Machine-learning estimates, not calculations

crystal	space group	system	functional	remark	result
beta-Ga2O3	C2/m	first-neighbour pair formed by S substituting for O and P on the Ga sublattice	surrogate HSE06	shallow levels aren't counted	energy of the +6/+4 transition above the valence band top 0.82 eV
HfZrO4	Pc	migration of interstitial Cu, ordered ferroelectric, charge 0	estimated HSE06	-	migration barrier 1.37 eV
4H-SiC	-	I on Si's site next to N on Si's site	estimated HSE06	-	binding energy (positive if they attract) (I_Si(+1) + N_Si(+1) → I_Si–N_Si(+2)) 0.68 eV
beta-Si3N4	P63/m	Hf_Si-V_N pair	surrogate HSE06	shallow levels aren't counted	energy of the +1/0 transition below the conduction band bottom 3.45 eV
polar orthorhombic HfO2	-	B occupying one Hf site adjacent to Na at a site normally held by Hf	ML-predicted HSE06	shallow levels aren't counted	CBM-referenced depth of ε(-4/-6) 0.1 eV
bixbyite In2O3	Ia-3	complex of C in place of one O atom and Fe in place of one In atom	ML-HSE06	shallow levels aren't counted	thermodynamic charge transition level (+6/+5) from the valence band 0.2 eV
α-quartz SiO2	-	complex of a P_Si substitution and a copper atom at an interstitial site	estimated HSE06	shallow levels aren't counted	+3/+2 thermodynamic level below the CBM 7.14 eV
wurtzite AlN	-	complex of As at a site normally held by N and the Ca_Al substitutional defect at nearest-neighbour separation	ML-estimated HSE06	-	binding energy for E_F pinned at the valence band's top 2.59 eV
bulk hexagonal BN	-	first-neighbour pair formed by the Nb-on-B substitution and the C interstitial	ML-predicted HSE06	shallow levels aren't counted	transition level above valence band (+2/+1) 0.75 eV
diamond cubic Si	-	In at a Si site paired with a N atom at an interstitial site	ML-estimated HSE06	-	binding energy of the 0 complex 1.09 eV
ZrO2	P42/nmc	Si_int, q = 0, tetragonal	ML-HSE06	-	migration barrier 1.27 eV
C	Fd-3m	single S atom replacing C and one Te atom in place of a host C atom side by side	ML-HSE06	-	charge-neutral pair binding energy 2.71 eV
α-Al2O3	-	nearest-neighbour pair of an interstitial O atom and the Se_O substitutional defect	ML-predicted HSE06	shallow levels aren't counted	transition level above valence band (+3/+2) 0.74 eV